Crystal; Symmetry; System; Functional; Remark; Result
Si5Fe4Mn; P4/mmm; -; ML-r2SCAN meta-GGA; -; largest spin moment within a sphere 0.74 μB
V3SrN3O16; P4/n; (001) facet; ML-r2SCAN+rVV10; -; predicted gap at face 2.50 eV
Ni2LaBaO6; P4/mmm; Va_La×, at the La-rich extreme; ML-r2SCAN+U; -; change of net moment -1.60 μB
ZnVGe; Pnma; -; ML-r2SCAN meta-GGA; -; largest spin moment within a sphere 1.58 μB
AlFe2La; R3m; -; ML-r2SCAN meta-GGA; -; lowest plasma frequency 2.19 eV
Ir7Pr4Cs18O20; R-3m; -; ML-r2SCAN+rVV10; probably metallic, and in good metals electrons carry most of the heat; minimum lattice thermal conductivity 0.402 W/(m K)
Cr2SrK2O8; R-3m; -; ML-r2SCAN meta-GGA; -; hole mass (in the ab plane) 2.76 m_e
C10H12Cl2S4; P2_1/c; -; ML-HSE06 hybrid DFT; -; predicted least direct gap 3.40 eV
MgCe3Ba3CI13; R-3m; -; ML-r2SCAN+U+rVV10; -; largest spin moment within a sphere 1.12 μB
RhGaPbO6; Imm2; -; ML-r2SCAN+U; -; elastic constant (C44) 70.5 GPa
In2LiS3Br; P-1; -; ML-r2SCAN+rVV10 shifted to the HSE06 gap; -; refractive index at 589 nm 2.32
Nb5O9; P1; -; ML-r2SCAN+U and HSE06; -; largest longitudinal g 22 mV m/N
V2ZnCr2BSb2; P3m1; -; ML-r2SCAN meta-GGA; -; interband ε2 (3 eV) 18.1
MoCo4; R-3m; -; ML-r2SCAN meta-GGA; -; reflectance (650 nm) 63.9 %
interface between Cu3Au(111) and HfSiO4(101) (zircon type); -; -; ML-r2SCAN+rVV10; this method failed a lab check; contact angle 111 degrees
La4SrO7; C2/c; Va_La, at the chemical potential limit most favorable to the defect; ML-r2SCAN with HSE06 band edges; further charges may be stable; formation energy with Fermi level at valence band top (charge +2) 3.15 eV